| compound | symmetry | system | functional | remark | result |
|---|---|---|---|---|---|
| ordered Mg0.5Cd0.5S | Pna21 | point defect v_S^×, at the S-rich extreme | ML-r2SCAN+rVV10 | - | formation energy 3.6 eV |
| LiAgGe2Cl6 | Pa-3 | - | ML-DFT (r2SCAN) | - | electron effective mass 1.9 electron masses |
| Cu2B2SeS3 | C2 | Cl on S's site | ML-r2SCAN with HSE06 band edges | further charges may be stable | transition level above valence band (0/-1) 2.2 eV |
| PdZrTe2 | P21/c | - | ML-r2SCAN+rVV10 | - | bulk modulus 35 GPa |
| a-Al0.4Hf0.31La0.29O1.143N0.341 | - | - | ML-r2SCAN+rVV10 | a learned potential made the glass | formation energy -3.1 eV/atom |
| ZnAgHO2 | I-42m | (110) slab | ML-DFT (r2SCAN) | - | ionization energy 5.4 eV |
| amorphous Al54Si35P11 oxide | - | - | ML-DFT (r2SCAN) | a learned potential made the glass | static dielectric constant 5.6 |
| SrPd2Zn2 | I4/mmm | - | ML-DFT (r2SCAN) | - | formation energy -0.6 eV per atom |